Surrogate-model predictions

[ML-predicted r2SCAN] Si in Fd-3m, interstitial Mn [+2], diamond-cubic: hopping barrier for long-range diffusion = 0.8 eV
[surrogate r2SCAN] ZnS in F-43m, vacancy-mediated scandium diffusion, zinc-blende, on Zn's site, paired with a vacancy of Zn, charge -1: kinetic barrier to long-range diffusion = 1.55 eV
[ML-estimated r2SCAN] zinc-blende InP, interstitially diffusing Ti [0]: migration energy = 1.13 eV
[ML-predicted HSE06] zinc-blende ZnSe, mobile interstitial Ge in charge state +2: diffusion barrier = 0.94 eV
[surrogate r2SCAN] SiC, N on the Si site paired with a Si vacancy, q = -3, 4H: kinetic barrier to long-range diffusion = 5.45 eV
[ML-estimated r2SCAN] cuprite Cu2O, Pd on interstitial sites, q = +1: kinetic barrier to long-range diffusion = 0.64 eV
[ML-predicted HSE06] YOF in R-3m, W atom at an interstitial site [+4], rhombohedral: migration energy = 1.89 eV
[surrogate r2SCAN] ZrO2 in P42/nmc, Ge_Zr with a neighbouring V_Zr in the -4 charge state, tetragonal: activation energy for migration = 2.87 eV